These calculated values have been blurred a little, so none is exact

| Crystal | Space group | Case | Theory | Result |
|---|---|---|---|---|
| HfO2 | Pca21 | Ta migration by the vacancy mechanism, polar orthorhombic, on Hf's site, paired with a vacancy of Hf, charge -3 | approximate DFT (r2SCAN) | migration energy (Em) parallel to [0 0 1] 2.71 eV |
| 4H-SiC | - | F–Al complex (F_C–Al_Si) | approximate hybrid DFT (HSE06) | binding energy for neutral defects (> 0 is attractive) 4.25 eV |